Neural-network predictions for materials that may not exist (not simulated directly):

ML-r2SCAN+rVV10 run on non-crystalline lanthanum titanium zirconium tantalum oxide (Ti/(La+Ti+Zr+Ta) = 0.21, Zr/(La+Ti+Zr+Ta) = 0.11, Ta/(La+Ti+Zr+Ta) = 0.06) (remark: a learned potential made the glass) finished: mean bond length = 2.332 Å
ML-DFT (r2SCAN) run on Ge1 N2 O1 Zn2 in Cmc2₁, orthorhombic finished: Poisson's ratio = 0.309
ML-r2SCAN+rVV10 run on Cs2 Pr1 S5 Si1 Tl1 in Cmcm, orthorhombic finished: effective hole mass for density of states calculations = 2.34 m_e
ML-DFT (r2SCAN) run on Co1 Cu1 Ni2 in Fm-3m, cubic finished: lightness (L*) = 85.1